# Estimates from a network trained on simulations for possibly hypothetical materials

When TiCu on ZnO(10-10) is calculated with ML-r2SCAN with HSE06 band edges (remark: this method failed a lab check), the Schottky barrier to the conduction band is -0.27 eV.
When the Cu2Sb/6H-SiC (0001) contact is calculated with ML-r2SCAN with HSE06 band edges (remark: this method failed a lab check), the Schottky barrier to the conduction band is 1.04 eV.
When the CaSi2/O-terminated diamond (111) contact is calculated with ML-r2SCAN with HSE06 band edges (remark: this method failed a lab check), the Schottky barrier to the conduction band is 3.34 eV.
When the BeCo/InGaAs2 (001) contact is calculated with ML-r2SCAN with HSE06 band edges (remark: this method failed a lab check), the Schottky barrier to the conduction band is -0.07 eV.
When the CuGa2/AlP (001) contact is calculated with ML-r2SCAN with HSE06 band edges (remark: this method failed a lab check), the Schottky barrier to the conduction band is 0.79 eV.
We ran ML-r2SCAN with HSE06 band edges on OsB2 on AlGaAs2(001) (remark: this method failed a lab check) and found that its Schottky barrier to the conduction band is 0.84 eV.
When the Hf2Si/GaN (0001) contact is calculated with ML-r2SCAN with HSE06 band edges (remark: this method failed a lab check), the Schottky barrier to the conduction band is 0.49 eV.
We ran ML-r2SCAN with HSE06 band edges on the HfMo2/CdSe (0001) contact (remark: this method failed a lab check) and found that its Schottky barrier to the conduction band is -0.49 eV.
We ran ML-r2SCAN with HSE06 band edges on the ZrC/F-terminated diamond (111) contact (remark: this method failed a lab check) and found that its Schottky barrier to the conduction band is 1.43 eV.
We ran ML-r2SCAN with HSE06 band edges on the Zr2Si/4H-SiC (000-1) contact (remark: this method failed a lab check) and found that its Schottky barrier to the conduction band is 1.38 eV.
When the ZrAl3/AlN (0001) contact is calculated with ML-r2SCAN with HSE06 band edges (remark: this method failed a lab check), the Schottky barrier to the conduction band is 2.57 eV.
We ran ML-r2SCAN with HSE06 band edges on YPd3 on Si(111) (remark: this method failed a lab check) and found that its Schottky barrier to the conduction band is 0.58 eV.